# Neural-network predictions (not simulated directly)

When a vacant S site (Va_S) in monoclinic ZnCd2S3 (Cc) (optimal growth conditions for forming the defect) is calculated with ML-r2SCAN+rVV10 with HSE06 band edges (remark: further charges may be stable), the formation energy for EF in the middle of the band gap is 1.44 eV.
We ran ML-r2SCAN with HSE06 band edges on Y on the Ta site (Y_Ta) in monoclinic YTaO4 (P21/c) (optimal growth conditions for forming the defect) (remark: further charges may be stable) and found that its formation energy for EF in the middle of the band gap is 0.74 eV.
We ran ML-r2SCAN with HSE06 band edges on a vacant Cu site (Va_Cu) in orthorhombic Cu2MgGeSe4 (Pmn21) (optimal growth conditions for forming the defect) (remark: further charges may be stable) and found that its formation energy for EF in the middle of the band gap is 0.17 eV.
We ran ML-r2SCAN with HSE06 band edges on a Se atom occupying an O lattice site (Se_O) in rhombohedral KHf2V3O12 (R-3c) (optimal growth conditions for forming the defect) (remark: further charges may be stable) and found that its formation energy for EF in the middle of the band gap is 1.61 eV.
When a Pt atom occupying an Al lattice site (Pt_Al) in rhombohedral MgAl2S4 (R-3m) (optimal growth conditions for forming the defect) is calculated with ML-r2SCAN+rVV10 with HSE06 band edges (remark: further charges may be stable), the formation energy for EF in the middle of the band gap is 1.24 eV.
When a Lu atom occupying a Mg lattice site (Lu_Mg) in orthorhombic Mg2SiSe4 (Pnma) (optimal growth conditions for forming the defect) is calculated with ML-r2SCAN with HSE06 band edges (remark: further charges may be stable), the formation energy for EF in the middle of the band gap is 0.46 eV.
When Mn on Sn's site in BaSn2O3 (C2/c) (in the growth that favours it most) is calculated with ML-r2SCAN with HSE06 band edges (remark: further charges may be stable), the formation energy for EF in the middle of the band gap is 0.93 eV.
When interstitial Ge in Li5Ge2BO8 (P1) (in the growth that favours it most) is calculated with ML-r2SCAN with HSE06 band edges (remark: further charges may be stable), the formation energy for EF in the middle of the band gap is 3.65 eV.
We ran ML-r2SCAN with HSE06 band edges on a H interstitial (H_i) in cubic TaRuSb (F-43m) (optimal growth conditions for forming the defect) (remark: further charges may be stable) and found that its formation energy for EF in the middle of the band gap is 1.34 eV.
We ran an ML model of the study of a defect (r2SCAN, against HSE06's band edges) on a N interstitial (N_i) in monoclinic Fr8CdHgSb4 (C2/m) (remark: further charges may be stable) and found that its formation energy of the defect with the Fermi level at mid-gap, under growth conditions that favour it is 2.37 eV.
When Zn on Ga's site in CuMg2GaSe4 (I-42m) (in the growth that favours it most) is calculated with ML-r2SCAN with HSE06 band edges (remark: further charges may be stable), the formation energy for EF in the middle of the band gap is 0.25 eV.
We ran ML-r2SCAN with HSE06 band edges on a N interstitial (N_i) in hexagonal Ga2Al4O9 (P63cm) (optimal growth conditions for forming the defect) (remark: further charges may be stable) and found that its formation energy for EF in the middle of the band gap is 6.60 eV.